Estimates, from a fitted model

Columns: ML-estimated formation energy [eV atom⁻¹]; ML-estimated atomic volume Ω [Å³ per atom]; ML-estimated bulk modulus [GPa]
Ti2Au, -0.32, 16.84, 140
Cd$_3$Hg$_2$I$_4$Br$_6$, -0.74, 34.4, 16
ZnH$_2$SeO$_5$, -1.2, 10.56, 50
Dy$_3$Sb$_5$IrO$_{14}$, -2.2, 15.26, 76
CsS$_2$, -0.9, 34.1, 12
Rb$_2$SnF$_6$, -3.0, 16.94, 23
TiPd$_2$Se, -0.72, 15.80, 130
Ca$_3$Ir$_4$, -0.38, 19.95, 130
RbN$_{10}$, 0.37, 15.16, 15
Dy$_2$O$_7$Zr$_2$, -3.8, 13.15, 170
Eu3Co2S6, -1.6, 20.5, 66
SeO$_4$, -0.20, 16.18, 10
Pd$_4$Te, -0.24, 15.95, 140
Zn$_{12}$P, -0.08, 15.45, 76
CsY$_4$BrO$_9$, -2.9, 15.52, 100
VH, -0.20, 7.85, 160